Rough figures, taken from calculations and perturbed at random

hexagonal La2O3, defect pair of Hf on the La site and N on the O site by approximate HSE (remark: a level of Hf_La–N_O(-1) may be missing) => E(0/-) - E_VBM 4.86 eV